These calculated values have been blurred a little, so none is exact

We ran approximate hybrid DFT (HSE06) on the F_O-Sn_Ga complex in indium gallium zinc oxide (InGaZnO₄) [P2/m] (alloy with ordered site occupancy) and found that its pairing energy for Fermi level at the valence band maximum (isolated defects minus complex) is -0.73 eV. We ran approximate hybrid DFT (HSE06) on the C_Al-V_Al complex in sapphire (Al₂O₃) (remark: v_Al can rearrange into a lower defect) and found that its pairing energy for C_Al (q = +1) + V_Al (q = -3) ⇌ (C_Al-V_Al) (q = -2) (isolated defects minus complex) is 2.24 eV. When the Si_Zn-V_O complex in zinc oxide (ZnO) is calculated with approximate hybrid DFT (HSE06), the pairing energy for neutral pair from neutral constituents (isolated defects minus complex) is -1.29 eV. When the Al_Si-F_O complex in α-quartz SiO₂ is calculated with approximate hybrid DFT (HSE06), the pairing energy for Al_Si (q = -1) + F_O (q = +1) ⇌ (Al_Si-F_O) (q = 0) (isolated defects minus complex) is 1.9 eV. When the Au_Si-Crᵢ complex in Si is calculated with approximate hybrid DFT (HSE06), the pairing energy for Au_Si (q = -1) + Crᵢ (q = +1) ⇌ (Au_Si-Crᵢ) (q = 0) (isolated defects minus complex) is 1.66 eV. We ran approximate hybrid DFT (HSE06) on the C_O-Y_Zr complex in monoclinic ZrO₂ and found that its pairing energy for C_O (q = -2) + Y_Zr (q = -1) ⇌ (C_O-Y_Zr) (q = -3) (isolated defects minus complex) is -0.81 eV. When the Al_Hf-Mg_Hf complex in hafnium zirconium oxide (HfZrO₄) [Pc] (alloy with ordered site occupancy) is calculated with approximate hybrid DFT (HSE06) (remark: the host may rearrange around Al_Hf–Mg_Hf(0); the host may rearrange around Mg_Hf(0)), the pairing energy for Al_Hf (q = 0) + Mg_Hf (q = 0) ⇌ (Al_Hf-Mg_Hf) (q = 0) (isolated defects minus complex) is 1.13 eV. When the N_O-V_O complex in rhombohedral perovskite LaAlO₃ is calculated with approximate hybrid DFT (HSE06), the pairing energy for N_O (q = -1) + V_O (q = +1) ⇌ (N_O-V_O) (q = 0) (isolated defects minus complex) is 0.7 eV. We ran approximate hybrid DFT (HSE06) on Si on Hf's site next to Ta on Hf's site in monoclinic HfO2 [P21/c] and found that its pairing energy for Si_Hf (q = 0) + Ta_Hf (q = +1) ⇌ (Si_Hf-Ta_Hf) (q = +1) (isolated defects minus complex) is 0.58 eV. We ran approximate hybrid DFT (HSE06) on Al on C's site next to Mg on C's site in C [Fd-3m] and found that its pairing energy for Al_C (q = 0) + Mg_C (q = +1) ⇌ (Al_C-Mg_C) (q = +1) (isolated defects minus complex) is 3.76 eV. When the Ga_Si-Fᵢ complex in 4H-SiC [P6₃mc] is calculated with approximate hybrid DFT (HSE06), the pairing energy for neutral pair from neutral constituents (isolated defects minus complex) is 1.88 eV. We ran approximate hybrid DFT (HSE06) on the N_O-Sn_In complex in bixbyite In₂O₃ [Ia3̄] and found that its pairing energy for N_O (q = -1) + Sn_In (q = +1) ⇌ (N_O-Sn_In) (q = 0) (isolated defects minus complex) is 0.75 eV. We ran approximate hybrid DFT (HSE06) on the Be_Ga-Hf_Ga complex in monoclinic Ga₂O₃ and found that its pairing energy for neutral pair from neutral constituents (isolated defects minus complex) is 3.85 eV. We ran approximate hybrid DFT (HSE06) on the Al_Mg-V_Mg complex in magnesium oxide (MgO) and found that its pairing energy for Al_Mg (q = +1) + V_Mg (q = +1) ⇌ (Al_Mg-V_Mg) (q = +2) (isolated defects minus complex) is -0.11 eV. We ran approximate hybrid DFT (HSE06) on the Al_Si-Hᵢ complex in HfSiO₄ [I4₁/amd] and found that its pairing energy for Al_Si (q = 0) + Hᵢ (q = +1) ⇌ (Al_Si-Hᵢ) (q = +1) (isolated defects minus complex) is 0.68 eV. When C on S's site next to Cl on S's site in 2H-MoS2 [P63/mmc] is calculated with approximate hybrid DFT (HSE06), the pairing energy for C_S (q = -1) + Cl_S (q = 0) ⇌ (C_S-Cl_S) (q = -1) (isolated defects minus complex) is 0.39 eV. We ran approximate hybrid DFT (HSE06) on the O_N-Hᵢ complex in beta-Si₃N₄ (remark: the host may rearrange around O_N–H_i(-4); some electrons of O_N–H_i(-4) may be the host's own; O_N–H_i(-4) may not be converged; the host may rearrange around O_N(-3); some electrons of O_N(-3) may be the host's own) and found that its pairing energy for O_N (q = -3) + Hᵢ (q = -1) ⇌ (O_N-Hᵢ) (q = -4) (isolated defects minus complex) is -0.65 eV. When the Na_Cd-V_Te complex in cadmium telluride (CdTe) is calculated with approximate hybrid DFT (HSE06), the pairing energy for Na_Cd (q = -1) + V_Te (q = +2) ⇌ (Na_Cd-V_Te) (q = +1) (isolated defects minus complex) is 0.96 eV. We ran approximate hybrid DFT (HSE06) on B on Ge's site next to P on Ge's site in diamond-cubic Ge [Fd-3m] and found that its pairing energy for Fermi level at the conduction band minimum (isolated defects minus complex) is 0.44 eV. When the Cu_Ga-In_Ga complex in gallium arsenide (GaAs) is calculated with approximate hybrid DFT (HSE06), the pairing energy for Cu_Ga (q = -1) + In_Ga (q = 0) ⇌ (Cu_Ga-In_Ga) (q = -1) (isolated defects minus complex) is -0.01 eV. When Sb on Sn's site next to a vacancy of Sn in rutile SnO2 [P42/mnm] is calculated with approximate hybrid DFT (HSE06) (remark: the host may rearrange around Sb_Sn–v_Sn(0); Sb_Sn–v_Sn can rearrange into a lower defect; the host may rearrange around v_Sn(-1); v_Sn can rearrange into a lower defect), the pairing energy for Sb_Sn (q = +1) + V_Sn (q = -1) ⇌ (Sb_Sn-V_Sn) (q = 0) (isolated defects minus complex) is 1.09 eV. When Ca on Ga's site next to a vacancy of Ga in wurtzite GaN [P63mc] is calculated with approximate hybrid DFT (HSE06) (remark: Ca_Ga–v_Ga(+1) can rearrange into a lower defect; the host may rearrange around Ca_Ga–v_Ga(+1); Ca_Ga–v_Ga can rearrange into a lower defect), the pairing energy for Ca_Ga (q = 0) + V_Ga (q = +1) ⇌ (Ca_Ga-V_Ga) (q = +1) (isolated defects minus complex) is 1.95 eV. When the V_O-Hᵢ complex in hexagonal La₂O₃ [P3̄m1] is calculated with approximate hybrid DFT (HSE06) (remark: the atom fills the vacancy), the pairing energy for neutral pair from neutral constituents (isolated defects minus complex) is 2.88 eV. When Be on Ga's site next to C on As's site in CuAu-I ordered InGaAs2 [P-4m2] (an ordered alloy) is calculated with approximate hybrid DFT (HSE06), the pairing energy for Fermi level in the middle of the gap (isolated defects minus complex) is -0.73 eV.